{"formula": "BaSb2F12", "sg": "P-1", "case": "interstitial F", "xc": "ML-DFT-HSE06", "remark": "further charges may be stable", "(+/0) charge transition level above the VBM [eV]": 1.73}
{"formula": "GaLaSe₃", "sg": "R3m", "xc": "ML-r²SCAN+rVV10", "E_f [eV/atom]": -1.40}
{"formula": "CaCsF₃", "sg": "Pm3̄m", "xc": "an ML model of an optimally tuned hybrid with spin-orbit coupling", "estimated bandgap energy [eV]": 11.26}
{"formula": "Al₂BeLa₄GeO₁₂", "sg": "I4/mmm", "xc": "ML-DFT-HSE06", "estimated bandgap energy [eV]": 4.68}
{"formula": "Zr₂CaTeO₈", "sg": "Cmmm", "case": "Au_O, at the chemical potential limit most favorable to the defect", "xc": "ML-r²SCAN with HSE06 band edges", "remark": "further charges may be stable", "formation energy with the Fermi level at midgap [eV]": 3.95}
{"formula": "SnSrO₃", "sg": "I4/mcm", "case": "Sb_Sn", "xc": "ML-r²SCAN with HSE06 band edges", "remark": "further charges may be stable", "(0/-) charge transition level above the VBM [eV]": 3.65}
{"formula": "GeSi₃O₈", "sg": "P3₂21", "case": "Al_Ge", "xc": "ML-DD-RSH-CAM", "remark": "further charges may be stable", "(0/-) charge transition level above the VBM [eV]": 3.46}
{"formula": "NaP₃O₈", "sg": "Pma2", "xc": "ML-DFT-r2SCAN", "valence-band hole effective mass [m₀]": 8.9}